README: all listed values are machine-learned estimates of what the stated method would give and should not be cited as calculations or measurements. Some random noise has been added.

Method: estimated r2SCAN; property: impurity-modified work of separation; structure: the CuAu(101)/Ni2Si(210) stack with fluorine impurities at 9.7e14 cm⁻² between the layers (remark: not checked against measurements); value: 0.4 J/m².
The entry for a layer of Os(0001) on a substrate of NiGe(111) with 12.3 atoms/nm² of sulfur sandwiched between them (remark: this method has passed no lab check, and failed one on pairs that react) records the estimated r2SCAN+rVV10 work of separation (relaxed separated slabs minus the joined interface, per unit area, with the impurity on its preferred side) as about 0.7 J/m².
Property: relaxed adhesion energy (work per area to split the interface, minimized over which surface keeps the impurity); system: W(110) on NbN(110) with 9.7 atoms/nm² of sulfur trapped beneath the film (remark: not checked against measurements); estimated r2SCAN value: 1.2 J/m².
Applied to a film of Bi(0001) on MoN-ended MoN(11-20) with 7.2e14 carbon atoms per square centimetre at the interface (remark: this method has passed no lab check, and failed one on pairs that react), estimated r2SCAN+rVV10 gives the interfacial work of separation (both surfaces relaxed, impurity retained by the one that binds it more strongly) as 0.82 J/m².
Result for Co(0001) on TiN(110) with 6.3 atoms of sulfur per square nanometre between them (remark: this method has passed no lab check, and failed one on pairs that react), estimated r2SCAN+rVV10 level, relaxed adhesion energy (work per area to split the interface, minimized over which surface keeps the impurity): 1.5 J/m².
For the interfacial work of separation for a film of Rh(001) on SnO2(110) with 2.3 chlorine atoms per square nanometre at the interface (remark: not checked against measurements), the estimated r2SCAN value is 0.9 J/m².
If you need the relaxed work of separation (cost per unit area of detaching the film, with the impurity on the more favourable face) for Ir(111) on Al-ended Ti3AlC2(0001) with 1.1e15 fluorine atoms per square centimetre trapped beneath the film (remark: this method has passed no lab check, and failed one on pairs that react), estimated r2SCAN+rVV10 gives 3.47 J/m².
At the estimated r2SCAN level, the relaxed work of adhesion for In(101) on B-ended MgB2(0001) with sulfur impurities at 1.2e15 cm⁻² trapped beneath the film (remark: not checked against measurements) is 0.7 J/m².
For the relaxed work of separation (impurity left on the energetically preferred surface) for Al3Sc(111) on C49-structured TiSi2(001) with carbon impurities at 7.0e14 cm⁻² where the two meet (remark: this method has passed no lab check, and failed one on pairs that react), the estimated r2SCAN+rVV10 value is 2.26 J/m².
This section concerns α-cristobalite-structured SiO2(101) covered first with phosphorus at a coverage of 0.38 ML and then with Cu(001) (remark: not checked against measurements), whose relaxed separation energy per unit area in estimated r2SCAN is 0.05 J/m².
